Estimates for ideal, clean interfaces

P-3m1 NiTe$_{2}$(0001) deposited on Fm-3m PbTe(100); ML-predicted r²SCAN+rVV10 (remark: this method failed a lab check: work of separation); ideal work of separation (W$_{sep}$): 0.4 J m⁻²
R-3m KLaTe$_{2}$(0001) deposited on Fm-3m PbTe(111); ML-predicted r²SCAN+rVV10; ideal work of separation (W$_{sep}$): 0.8 J m⁻²
Pm-3m SrMg(110) deposited on Pnma Sb$_{2}$Se$_{3}$(100); ML-predicted r²SCAN+rVV10 (remark: this method failed a lab check: work of separation); ideal work of separation (W$_{sep}$): 1.7 J m⁻²
P6/mmm TaB2(10-12) on Pm-3m RbHgF3(100); ML-predicted r²SCAN+rVV10 (remark: this method failed a lab check: work of separation); ideal work of separation (W$_{sep}$): 3.3 J m⁻²
P-3m1 MgBe2N2(0001) on Pbcn MgNb2O6(100); ML-predicted r²SCAN+rVV10; ideal work of separation (W$_{sep}$): 1.3 J m⁻²
Im-3m Cr(100) on Im-3m K(110); ML-predicted r²SCAN+rVV10; ideal work of separation (W$_{sep}$): 0.7 J m⁻²
Ce(111) on top of B$_{2}$O$_{3}$(01−11); ML-predicted r²SCAN+rVV10 (remark: this method failed a lab check: a work of adhesion's change between two substrates); separation work: 1 J m⁻²
R-3m As(0001) on Fm-3m ThO2(111); ML-predicted r²SCAN+rVV10 (remark: this method failed a lab check: work of separation); ideal work of separation (W$_{sep}$): 0.7 J m⁻²
Tl(0001) on top of C49-type TiSi$_{2}$(111); ML-predicted r²SCAN+rVV10 (remark: this method has passed no lab check, and failed one on pairs that react); separation work: 1.2 J m⁻²
R-3m Pt$_{3}$Te$_{4}$(0001) deposited on P-31m InSiTe$_{3}$(0001); ML-predicted r²SCAN+rVV10 (remark: this method failed a lab check: work of separation); ideal work of separation (W$_{sep}$): 0.4 J m⁻²
Pm-3m Ca$_{3}$BiN(110) deposited on I4/mmm Li$_{2}$CN$_{2}$(101); ML-predicted r²SCAN+rVV10; ideal work of separation (W$_{sep}$): 0.5 J m⁻²
I4/m Ti$_{5}$Se$_{4}$(100) deposited on I4/mmm NbGa$_{3}$(001); ML-predicted r²SCAN+rVV10; ideal work of separation (W$_{sep}$): 1.2 J m⁻²